Rb2NaPu3O12 [R-3m]
functional: ML-r2SCAN shifted to the HSE06 gap
real part of the refractive index for E ∥ c at 589 nm: 2.11

AgGaTiO4 [I-4]
functional: ML-r2SCAN shifted to the HSE06 gap
real part of the refractive index for E ∥ c at 589 nm: 1.88

CsGeSbTe3 [Cmc21]
functional: ML-r2SCAN+rVV10 shifted to the HSE06 gap
real part of the refractive index for E ∥ c at 589 nm: 4.23

CdAl2Te4 [P-42m]
functional: ML-r2SCAN+rVV10 shifted to the HSE06 gap
real part of the refractive index for E ∥ c at 589 nm: 2.98

K2RbAlSnCl10 [P-1]
functional: ML-r2SCAN+rVV10 shifted to the HSE06 gap
real part of the refractive index for E ∥ c at 589 nm: 1.70

Ac3NbP2N8 [P-3m1]
functional: ML-r2SCAN shifted to the HSE06 gap
real part of the refractive index for E ∥ c at 589 nm: 2.91

TlSr2FeO5 [Cmc21]
functional: ML-r2SCAN+U shifted to the HSE06 gap
real part of the refractive index for E ∥ c at 589 nm: 2.19

RbLaMo2O8 [P-3m1]
functional: ML-r2SCAN shifted to the HSE06 gap
real part of the refractive index for E ∥ c at 589 nm: 1.81